Approximate values from a learned model for real and hypothetical materials (not calculations).

[ML-r2SCAN+rVV10] SrP2O4 (C2): spacing of the two lowest CBs = 0.19 eV
[ML-r2SCAN meta-GGA] NbPt5Al4 (Pmmm): density of states at the Fermi energy including spin-orbit interaction = 0.398 per eV per atom